Approximate values from a learned model.

Compound & Symmetry & System & Method & Remark & Ionization potential [eV] \\
\hline
Rb2Mg2AlInP4 & P1 & (-112) surface, from the bulk band edges & ML-r2SCAN+rVV10 & - & 4.06 \\
(101) LiCa5Y7Te12Se4 surface & No. 10 & from the bulk band edges & ML-r2SCAN+rVV10 & - & 5.15 \\
(110) ZnNdRhO4 surface & No. 74 & from the bulk band edges & ML-DFT-HSE06 & 4f levels left out & 4.79 \\
Ag2VO2F3 & Pnma & (001) surface, from the bulk band edges & ML-DFT-r2SCAN & - & 6.63 \\